Throughout this document, values are a machine-learned model's estimates of what the named functional would produce, not calculations or measurements. Some random noise has been added.

Modelling a film of Pt(001) on α-cristobalite-type SiO2(111) with 1.9e14 F atoms per square centimetre at the interface (remark: not checked against measurements) with ML-predicted r2SCAN, one finds that the relaxed separation energy per unit area is 0.5 J/m2.
In ML-predicted r2SCAN, the work of adhesion (energy per area to part the interface into relaxed surfaces, leaving the impurity where the energy is lower) associated with a layer of Os(0001) on a substrate of rhenium diboride-type ReB2(11-20) with O at 10.7 atoms per nm² sandwiched between them (remark: not checked against measurements) is 1.5 J/m².
As for the 1NN complex of an interstitial Mn atom with a single C atom replacing Si in zircon, ZrSiO4, the neutral-state binding energy with ML-predicted HSE06 comes out at about 1.79 eV.
In this work, the segregation energy (best interface site versus semiconductor bulk, negative values favour pile-up) for the YIr2/Ge(110) heterointerface hosting Mn at an interstitial site (remark: an idealized interface) at the ML-predicted r2SCAN level is -1.7 eV.
The table lists the ML-predicted HSE06 neutral-pair binding energy (positive when the pair is more stable than its separate neutral parts) for Co at an interstitial site with Au at a site normally held by Si as its nearest neighbour in HfSiO4 as 6.2 eV.
Based on ML-predicted HSE06, the binding energy (energy released when two neutral defects form a neutral pair) for a defect pair in germanium with a single Ta atom replacing Ge next to a substitutional Cl atom is estimated at 1.8 eV.
The ML-predicted r2SCAN+rVV10 data give the work of separation after relaxation for Os(0001) on C-ended tungsten carbide-type WC(0001) with 11.4 Mn atoms per square nanometre between them (remark: this method has passed no lab check, and failed one on pairs that react) as about 4.81 J/m².
With the ML-predicted r2SCAN functional, the work of separation after relaxation for Ir(111) bonded to ZnO(10-10) (wurtzite structure) with Ti at a dose of 1.4e15 cm^-2 in between (remark: not checked against measurements) works out to 2.7 J/m2.
The entry for an interstitial Zr atom with the Mn interstitial as its nearest neighbour in zircon, ZrSiO4 (remark: all defects neutral) records the ML-predicted HSE06 pair binding energy as 0.0 eV.
For Au(111) in contact with rhombohedral oxyfluoride-type YOF(0001) across an interface containing Mg at a dose of 2.0e14 cm^-2 (remark: this method failed a lab check: a work of adhesion's change between two substrates), we find the ML-predicted r2SCAN+rVV10 relaxed interfacial work of separation to be about 0.9 J/m2.
The ML-predicted r2SCAN functional places the interfacial work of separation (both surfaces relaxed, impurity retained by the one that binds it more strongly) for Li(110) in contact with Mo2C(111) (ζ-Fe2N structure) across an interface containing an amount of H equivalent to 0.33 ML (remark: not checked against measurements) at 2.3 J/m2.
